ML estimates for known or invented materials:

ML-r²SCAN+rVV10 run on Rb2AgBiSe4 (space group Fddd) finished: universal anisotropy index (5G_V/G_R + K_V/K_R − 6) = 1.60
ML-r2SCAN run on CaYCu2O4 (space group R-3m) finished: universal anisotropy index (5G_V/G_R + K_V/K_R − 6) = 4.2
ML-r2SCAN run on Sc2Rh3Pd3 (space group Pmmm) finished: universal anisotropy index (5G_V/G_R + K_V/K_R − 6) = 0.80
ML-r2SCAN run on Sc6F5N (space group C2/m) finished: universal anisotropy index (5G_V/G_R + K_V/K_R − 6) = 0.66
ML-r2SCAN run on Mn6ZnSnN2 (space group P4/mmm) finished: universal anisotropy index (5G_V/G_R + K_V/K_R − 6) = 0.160
ML-r2SCAN run on ScVPt2Sb2 (space group Pmn21) finished: universal anisotropy index (5G_V/G_R + K_V/K_R − 6) = 0.093
ML-r2SCAN run on MnAl3 (space group P63/mmc) finished: universal anisotropy index (5G_V/G_R + K_V/K_R − 6) = 0.135
ML-r2SCAN run on Pt3Zn5 (space group Cmmm) finished: universal anisotropy index (5G_V/G_R + K_V/K_R − 6) = 0.72
ML-r2SCAN run on SrNbWO6 (space group P4/nmm) finished: universal anisotropy index (5G_V/G_R + K_V/K_R − 6) = 1.12
ML-r2SCAN run on Sc2NbCo2 (space group Immm) finished: universal anisotropy index (5G_V/G_R + K_V/K_R − 6) = 0.67
ML-r2SCAN run on RuAuGe4 (space group I4/mcm) finished: universal anisotropy index (5G_V/G_R + K_V/K_R − 6) = 0.64
ML-r2SCAN run on Sc6MnMg (space group I4/mmm) finished: universal anisotropy index (5G_V/G_R + K_V/K_R − 6) = 1.81
ML-r2SCAN run on NbIr2Mo (space group Immm) finished: universal anisotropy index (5G_V/G_R + K_V/K_R − 6) = 0.62
ML-r2SCAN run on Ti(SN2)2 (space group Pbcn) finished: universal anisotropy index (5G_V/G_R + K_V/K_R − 6) = 2.9
ML-r2SCAN run on Sc4TaZn5 (space group P4/mmm) finished: universal anisotropy index (5G_V/G_R + K_V/K_R − 6) = 1.67
ML-r2SCAN run on ZnPd2Pt4Rh6W2 (space group Cmmm) finished: universal anisotropy index (5G_V/G_R + K_V/K_R − 6) = 0.37